Within ML-DD-r²SCANH with spin-orbit coupling, orthorhombic Sb<sub>2</sub>S<sub>3</sub> (space group No. 62) is found to have a DD-r2SCANH minimum direct gap minus fundamental gap of 0.063 eV.
triclinic C<sub>6</sub>H<sub>12</sub>N<sub>2</sub>O<sub>7</sub>P<sub>2</sub> (space group No. 2) was studied in ML-DD-r²SCANH, where its DD-r2SCANH minimum direct gap minus fundamental gap equals 0.039 eV.
cubic Al<sub>2</sub>Ba<sub>3</sub>Si<sub>3</sub>O<sub>12</sub> (space group No. 230) was studied in ML-DD-r²SCANH, where its DD-r2SCANH minimum direct gap minus fundamental gap equals 0.003 eV.
Within ML-DD-r²SCANH with spin-orbit coupling, monoclinic GaTlGe<sub>2</sub>Se<sub>6</sub> (space group No. 9) is found to have a DD-r2SCANH minimum direct gap minus fundamental gap of 0.114 eV.
Within ML-DD-r²SCANH with spin-orbit coupling, CaSr3Zr2Ti2O12 (space group Cc) is found to have a DD-r2SCANH minimum direct gap minus fundamental gap of 0.006 eV.
Within ML-DD-r²SCANH with spin-orbit coupling, monoclinic SO<sub>3</sub> (space group No. 13) is found to have a DD-r2SCANH minimum direct gap minus fundamental gap of 0.103 eV.
Within ML-DD-r²SCANH with spin-orbit coupling, Mg2BeS3 (space group Cmc21) is found to have a DD-r2SCANH minimum direct gap minus fundamental gap of 0.033 eV.
Within ML-DD-r²SCANH with spin-orbit coupling, Cs4Pt3AuTe14Se2 (space group P1) is found to have a DD-r2SCANH minimum direct gap minus fundamental gap of 0.084 eV.
Within ML-DD-r²SCANH with spin-orbit coupling, orthorhombic TeO<sub>3</sub> (space group No. 46) is found to have a DD-r2SCANH minimum direct gap minus fundamental gap of 0.095 eV.
fergusonite NbPrO<sub>4</sub> was studied in ML-DD-r²SCANH (remark: 4f levels left out), where its DD-r2SCANH minimum direct gap minus fundamental gap equals 0.094 eV.
Within ML-DD-r²SCANH with spin-orbit coupling, NaSr2Nb3O10 (space group P4/mmm) is found to have a DD-r2SCANH minimum direct gap minus fundamental gap of 0.384 eV.
Within ML-DD-r²SCANH with spin-orbit coupling, SrSc2Ni2Ag2S6 (space group Pca21) is found to have a DD-r2SCANH minimum direct gap minus fundamental gap of 0.045 eV.
Within ML-DD-r²SCANH, trigonal In<sub>2</sub>MgCO<sub>2</sub> (space group No. 164) is found to have a DD-r2SCANH minimum direct gap minus fundamental gap of 0.364 eV.
Within ML-DD-r²SCANH with spin-orbit coupling, CaSi(AsO4)2 (space group C2/m) is found to have a DD-r2SCANH minimum direct gap minus fundamental gap of 0.058 eV.
Within ML-DD-r²SCANH with spin-orbit coupling, tetragonal Ga<sub>2</sub>GeS (space group No. 122) is found to have a DD-r2SCANH minimum direct gap minus fundamental gap of 0.006 eV.
Within ML-DD-r²SCANH with spin-orbit coupling, rhombohedral Cu<sub>3</sub>ErS<sub>3</sub> (space group No. 148) (remark: 4f levels left out) is found to have a DD-r2SCANH minimum direct gap minus fundamental gap of 0.256 eV.